Machine-learning estimates for materials that may not exist (not calculations):

LaYLuAg2F11 in P-1 by ML-r2SCAN => B/G ratio 2.97
Ca9Th2Zn3Fe2Sn8 in P-1 by ML-r2SCAN => specific heat at constant volume at 298 K 0.281 kJ/(kg K)
Re8Ni4HfCa7Li4 in P-4, No. 81 by ML-r2SCAN => absolute spin polarisation at the Fermi level 3.8 %
ordered NbGa0.5In0.5 in I4/mmm, No. 139 by ML-r2SCAN => ρ_0λ along the best axis 13.1 ×10⁻¹⁶ Ω m²
NiCo4Ga5 in P4/mmm by ML-r2SCAN => elastic modulus c11 249 GPa
TaZrAlSr3O9 in P3m1, No. 156 by ML-HSE06 => refractive index (RI) 1.98
Co2BO4H in P21, No. 4 by ML-r2SCAN => ε_0 − ε_∞ 3.39
LaCu4Ga3 in P4/mmm by ML-r2SCAN => ħω_p (intraband, unscreened) 5.72 eV